compound & symmetry & case & method & remark & result \\
\hline
rhombohedral Re$_3$VZr$_2$ & R$\bar{3}$m & - & ML-DFT (r2SCAN) & - & predicted band gap 0.00 eV \\
Cu2ZnSiTe3S & Cm & - & ML-DFT (r2SCAN) & - & mean lattice thermal conductivity with one isotope of each element at 300 K by the Boltzmann equation in r2SCAN 6.1 W/(m K) \\
amorphous SiO2/HfO2 with an oxide layer of 75% Rb and 25% Zr & - & - & ML-DFT (r2SCAN) & a learned potential made the glass; this method failed a lab check; the HfO2 is largely crystalline & threshold shift -1.631 V \\
Si(100)–RhSb interface & - & - & ML-DFT (r2SCAN) & - & interface energy 0.19 J/m² \\
orthorhombic P$_{18}$Si$_2$Sn$_2$Zn & Cmmm & (100) facet, from the bulk band edges & ML-DFT (r2SCAN) & - & ionization potential 5.13 eV \\
tetragonal As$_3$HfLa$_2$Rh$_4$ & P$\bar{4}$m2 & - & ML-DFT (r2SCAN) & - & shear modulus 46.3 GPa \\
triclinic Cu$_{13}$Ge$_2$ & P$\bar{1}$ & (212) facet & ML-DFT (r2SCAN) & - & work function 4.82 eV \\
rhombohedral BaNiF$_6$(11$\bar{2}$0)/tetragonal Ca$_4$Sb$_2$O(001) & - & - & ML-r2SCAN+rVV10 & this method failed a lab check & work of separation 1.87 J/m² \\
monoclinic BeNPSi & Pc & N-site vacancy ($\mathrm{V_{N}}$), at the defect's most favorable μ limit & ML-r2SCAN with HSE06 band edges & further charges may be stable & formation energy with Fermi level in mid gap 2.02 eV \\
rhombohedral AsHgK$_4$P & R3m & - & ML-r2SCAN+rVV10 & - & electron effective mass 0.33 m_e \\
rhombohedral KLuO$_2$ & R$\bar{3}$m & - & ML-r2SCANh & - & static dielectric constant 12.6 \\
body-centered tetragonal In(101)/orthorhombic OsP$_2$(101) & - & - & ML-r2SCAN+rVV10 & this method failed a lab check & work of separation 1.91 J/m² \\